Estimates, from a fitted model

For each compound: ML-estimated bulk modulus [GPa]; ML-estimated Debye temperature [K]
Li2Ba(CO3)2: 49.0 370
Ba0.92Ni4Sb7.59Sn4.41: 82 260
ClISr: 30.7 180
Ba3Na10Fe4O14: 62 360
Be0.85W0.15: 163 680
BrN: 7.5 120
Ca3Co4O13: 88 430
cobalt digermanide: 143 400
C6La: 137 510
As3Sn: 47.4 230
La4Zn5P6: 72 330
Ce2GaAgGe2O10: 118 370
TiC0.784N0.196: 250 920
Ge6I: 45.0 240
Zr0.45Sc0.55: 69 300
YSb12Os4: 110 270
Co3(IO4)2: 61 310
NaBaMg2F7: 66 420
S3Br2O14: 15.2 240
Zr3SiC2: 174 600
Ca2.99Mg0.01Fe1.95Al0.05Ge3O12: 145 600
Ca2EuHCO6: 88 400
K2SBr6: 16.4 150
KBaO2: 49.8 270